Predictions of a model fitted to DFT for possibly hypothetical materials (not first-principles results).

[ML-r2SCAN+rVV10 shifted to the HSE06 gap] Ba2HgSbAs (Cmc21, No. 36): long-wavelength Δn = 0.36